{"formula": "Ge/Si0.5Ge0.4375Sn0.0625 on Si0.75Ge0.25(001)", "xc": "ML-HSE06 + spin-orbit coupling", "remark": "this method failed a lab check", "VBO (Ge − Si0.5Ge0.4375Sn0.0625) [eV]": 0.4}
{"formula": "In0.5625Ga0.4375As/AlAs0.3125Sb0.6875 on In0.125Al0.875Sb(001)", "xc": "ML-HSE06 + spin-orbit coupling", "remark": "this method failed a lab check", "CBO (AlAs0.3125Sb0.6875 − In0.5625Ga0.4375As) [eV]": 1.1}
{"formula": "monoclinic WTe3O12", "sg": "P2, no. 3", "xc": "ML-r2SCAN meta-GGA", "formation energy from the elements [eV/atom]": -1.3}
{"formula": "triclinic C12H18Mg3N4O18", "sg": "P-1, no. 2", "xc": "ML-r2SCAN+U+rVV10", "bulk modulus K [GPa]": 34}
{"formula": "(11-20) rhombohedral tin carbide surface", "sg": "R3m, no. 160", "xc": "ML-r2SCAN meta-GGA", "ionization potential [eV]": 5.2}
{"formula": "a-SiO2/a-HfO2 (oxide layer: 75% Sr + 25% Eu)", "xc": "ML-r2SCAN meta-GGA", "remark": "a learned potential made the glass; this method failed a lab check; the HfO2 is largely crystalline", "threshold voltage shift ΔV_th [V]": -1.01}
{"formula": "Ca6HfO8", "sg": "Fm-3m", "case": "Al on Hf's site", "xc": "ML-r2SCAN with HSE06 band edges", "remark": "further charges may be stable", "E(−/0) - E_VBM [eV]": 1.6}
{"formula": "amorphous Se66La34 oxynitride with 23% N", "xc": "ML-r2SCAN meta-GGA", "remark": "a learned potential made the glass", "energy of formation [eV/atom]": -1.9}
{"formula": "Ti2Fe4GaAs", "sg": "P4/mmm", "case": "Ti and Ga on each other's sites, charge: 0", "xc": "ML-r2SCAN+rVV10", "formation energy of a close antisite pair [eV]": 0.7}
{"formula": "tetragonal cesium bismuth molybdate", "sg": "I4_122, no. 98", "xc": "ML-r2SCAN meta-GGA", "ε_inf": 3.8}
{"formula": "orthorhombic Sr7Hf2ScGe3N10", "sg": "Cmce, no. 64", "xc": "ML-r2SCAN meta-GGA", "estimated VBM–CBM gap [eV]": 0.0}
{"formula": "P4_12_12 SiO2(101) contacted by Pm-3n Nb3Sn(110)", "xc": "ML-r2SCAN+rVV10 with HSE06 band edges", "remark": "this method failed a lab check", "n-type SBH [eV]": 2.5}